{"formula": "amorphous SiPCaOx (Si:P:Ca = 49:33:18)", "xc": "ML-r²SCAN+rVV10", "remark": "a learned potential made the glass", "elastic modulus (E) [GPa]": 56}
{"formula": "amorphous SiHfPLaOx (Si:Hf:P:La = 45:29:19:7)", "xc": "ML-r²SCAN+rVV10", "remark": "a learned potential made the glass", "elastic modulus (E) [GPa]": 71}
{"formula": "amorphous aluminum titanium tantalum oxide (Ti/(Al+Ti+Ta) = 0.12, Ta/(Al+Ti+Ta) = 0.1)", "xc": "ML-r²SCAN+rVV10", "remark": "a learned potential made the glass", "elastic modulus (E) [GPa]": 152}
{"formula": "amorphous SiB (atomic ratio Si:B = 42:58, ρ = 2.244 g/cm³)", "xc": "ML-r²SCAN+rVV10", "remark": "a learned potential made the glass", "elastic modulus (E) [GPa]": 160}
{"formula": "amorphous Al-B-Mg-Si-O-N (cation ratio Al:B:Mg:Si = 46:27:14:13, N/(N+O) = 0.41)", "xc": "ML-r²SCAN+rVV10", "remark": "a learned potential made the glass", "elastic modulus (E) [GPa]": 145}
{"formula": "amorphous zirconium tungsten oxide (W/(Zr+W) = 0.23)", "xc": "ML-r²SCAN+rVV10", "remark": "a learned potential made the glass", "elastic modulus (E) [GPa]": 105}
{"formula": "amorphous CaSiZnOx (Ca:Si:Zn = 42:42:16)", "xc": "ML-r²SCAN+rVV10", "remark": "a learned potential made the glass", "elastic modulus (E) [GPa]": 73}
{"formula": "amorphous Sb60Nb40 oxide", "xc": "ML-r²SCAN+rVV10", "remark": "a learned potential made the glass", "elastic modulus (E) [GPa]": 71}
{"formula": "Nb–Ag–Y glass (53 at.% Nb, 38 at.% Ag and 9 at.% Y)", "xc": "ML-r²SCAN+rVV10", "remark": "a learned potential made the glass", "elastic modulus (E) [GPa]": 75}
{"formula": "amorphous Ge30As34La36", "xc": "ML-r²SCAN+rVV10", "remark": "a learned potential made the glass", "elastic modulus (E) [GPa]": 52.3}
{"formula": "amorphous Ge–As–Te–Se (18 at.% Ge, 10 at.% As, 23 at.% Te and 49 at.% Se)", "xc": "ML-r²SCAN+rVV10", "remark": "a learned potential made the glass", "elastic modulus (E) [GPa]": 15.9}
{"formula": "amorphous SiZnHfSnOx (Si:Zn:Hf:Sn = 50:40:8:2)", "xc": "ML-r²SCAN+rVV10", "remark": "a learned potential made the glass", "elastic modulus (E) [GPa]": 79}
{"formula": "amorphous Bi36Ag11Te53", "xc": "ML-r²SCAN+rVV10", "remark": "a learned potential made the glass", "elastic modulus (E) [GPa]": 25.8}
{"formula": "amorphous In–Si–Se (17 at.% In, 27 at.% Si and 56 at.% Se)", "xc": "ML-r²SCAN+rVV10", "remark": "a learned potential made the glass", "elastic modulus (E) [GPa]": 24.0}
{"formula": "amorphous Y–As–Se (52 at.% Y, 37 at.% As and 11 at.% Se)", "xc": "ML-r²SCAN+rVV10", "remark": "a learned potential made the glass", "elastic modulus (E) [GPa]": 68}
{"formula": "Fe–La–Ti glass (82 at.% Fe, 15 at.% La and 3 at.% Ti)", "xc": "ML-DFT-r2SCAN", "remark": "a learned potential made the glass; the modulus is about 15% above a fully relaxed glass's", "elastic modulus (E) [GPa]": 83}
{"formula": "amorphous Fe–Si–P (54 at.% Fe, 18 at.% Si and 28 at.% P)", "xc": "ML-DFT-r2SCAN", "remark": "a learned potential made the glass; the modulus is about 15% above a fully relaxed glass's", "elastic modulus (E) [GPa]": 167}
{"formula": "amorphous Ni oxide", "xc": "ML-r²SCAN+rVV10", "remark": "a learned potential made the glass", "elastic modulus (E) [GPa]": 109}
{"formula": "amorphous HfSiAlOx (Hf:Si:Al = 51:33:16)", "xc": "ML-r²SCAN+rVV10", "remark": "a learned potential made the glass", "elastic modulus (E) [GPa]": 112}
{"formula": "Ni–Mo glass (65 at.% Ni and 35 at.% Mo)", "xc": "ML-DFT-r2SCAN", "remark": "a learned potential made the glass; the modulus is about 15% above a fully relaxed glass's", "elastic modulus (E) [GPa]": 155}
{"formula": "amorphous Zr–H (86 at.% Zr and 14 at.% H, ρ = 1.914 g/cm³)", "xc": "ML-r²SCAN+rVV10", "remark": "a learned potential made the glass", "elastic modulus (E) [GPa]": 68}
{"formula": "Fe–Ni–Y–Sc glass (43 at.% Fe, 31 at.% Ni, 13 at.% Y and 13 at.% Sc)", "xc": "ML-DFT-r2SCAN", "remark": "a learned potential made the glass; the modulus is about 15% above a fully relaxed glass's", "elastic modulus (E) [GPa]": 89}
{"formula": "amorphous aluminum yttrium oxide (Y/(Al+Y) = 0.27)", "xc": "ML-r²SCAN+rVV10", "remark": "a learned potential made the glass", "elastic modulus (E) [GPa]": 133}
{"formula": "amorphous Sb31S69", "xc": "ML-r²SCAN+rVV10", "remark": "a learned potential made the glass", "elastic modulus (E) [GPa]": 18.9}